Machine-learning estimates, not calculations

## PbS (111) (Fm-3m) with a MgAg (110) (Pm-3m) overlayer
ML-predicted r2SCAN+rVV10 results
remark: this method failed a lab check: work of separation
work of interfacial separation: 0.53 J m⁻²

## Fm-3m Al(111) on Fd-3m LuIr2(111)
ML-predicted r2SCAN+rVV10 results
work of interfacial separation: 4.14 J m⁻²

## ZnSiO3 (110) (C2/c) with a Pd (110) (Fm-3m) overlayer
ML-predicted r2SCAN+rVV10 results
remark: this method failed a lab check: work of separation
work of interfacial separation: 1.24 J m⁻²

## LaMg3 (110) (Fm-3m) with a TaN (10-10) (P-62m) overlayer
ML-predicted r2SCAN+rVV10 results
work of interfacial separation: 3.22 J m⁻²

## Sc(0001) on LaGaO3(100) (orthorhombic perovskite structure)
ML-predicted r2SCAN+rVV10 results
remark: this method failed a lab check: a work of adhesion's change between two substrates
work of separation (WoS): 3.55 J m⁻²

## Nb2Se (001) (C2/m) with a Pt2Ge (10-11) (P-62m) overlayer
ML-predicted r2SCAN+rVV10 results
work of interfacial separation: 1.76 J m⁻²

## Fm-3m CoSi2(110) on Fm-3m NaF(100)
ML-predicted r2SCAN+rVV10 results
remark: this method failed a lab check: work of separation
work of interfacial separation: 0.36 J m⁻²

## I4/mmm Sr4P2O(101) on P63/mmc BaNiO3(10-10)
ML-predicted r2SCAN+rVV10 results
work of interfacial separation: 1.31 J m⁻²

## TiAl(101) on Mo-ended SrMoO3(001) (cubic perovskite structure)
ML-predicted r2SCAN+rVV10 results
remark: this method has passed no lab check, and failed one on pairs that react
work of separation (WoS): 3.07 J m⁻²

## CdS (0001)A (P63mc) with a Cr2AlC (0001) (P63/mmc) overlayer
ML-predicted r2SCAN+rVV10 results
remark: this method failed a lab check: work of separation
work of interfacial separation: 2.7 J m⁻²

## Ni (111) (Fm-3m) with a PdCoO2 (01-12) (R-3m) overlayer
ML-predicted r2SCAN+rVV10 results
work of interfacial separation: 2.67 J m⁻²

## LaPt2 (110) (Fd-3m) with a Pd3Sn (110) (Pm-3m) overlayer
ML-predicted r2SCAN+rVV10 results
work of interfacial separation: 3.56 J m⁻²

## Ta(110) on SrMoO3(110) (cubic perovskite structure)
ML-predicted r2SCAN+rVV10 results
remark: this method has passed no lab check, and failed one on pairs that react
work of separation (WoS): 3.02 J m⁻²

## Ag (110) (Fm-3m) with a TaNi3 (010) (Pmmn) overlayer
ML-predicted r2SCAN+rVV10 results
work of interfacial separation: 3.24 J m⁻²

## Bi2O2Se (112) (I4/mmm) with an Ir (111) (Fm-3m) overlayer
ML-predicted r2SCAN+rVV10 results
remark: this method failed a lab check: work of separation
work of interfacial separation: 1.57 J m⁻²

## P-6m2 TaN(10-11) on Fm-3m Rh(100)
ML-predicted r2SCAN+rVV10 results
work of interfacial separation: 5.21 J m⁻²

## Tl2PtCl6 (100) (Fm-3m) with a TiSe (10-10) (P63/mmc) overlayer
ML-predicted r2SCAN+rVV10 results
remark: this method failed a lab check: work of separation
work of interfacial separation: 0.46 J m⁻²

## Mo (100) (Im-3m) with a BaAg2 (011) (Imma) overlayer
ML-predicted r2SCAN+rVV10 results
work of interfacial separation: 2.11 J m⁻²

## PbS (100) (Fm-3m) with an AlO2H (100) (Pnma) overlayer
ML-predicted r2SCAN+rVV10 results
work of interfacial separation: 0.43 J m⁻²

## CaI2 (0001) (P-3m1) with a K2Se (111) (Fm-3m) overlayer
ML-predicted r2SCAN+rVV10 results
work of interfacial separation: 0.15 J m⁻²

## Li2Te (111) (Fm-3m) with a Nb (110) (Im-3m) overlayer
ML-predicted r2SCAN+rVV10 results
remark: this method failed a lab check: work of separation
work of interfacial separation: 0.88 J m⁻²

## ZrCoBi (100) (F-43m) with a RbN3 (001) (I4/mcm) overlayer
ML-predicted r2SCAN+rVV10 results
work of interfacial separation: 0.9 J m⁻²

## Hf (10-10) (P63/mmc) with a PtSe2 (0001) (P-3m1) overlayer
ML-predicted r2SCAN+rVV10 results
work of interfacial separation: 2.39 J m⁻²

## ZnWO4 (110) (P2/c) with a NiSi2 (111) (Fm-3m) overlayer
ML-predicted r2SCAN+rVV10 results
remark: this method failed a lab check: work of separation
work of interfacial separation: 1.36 J m⁻²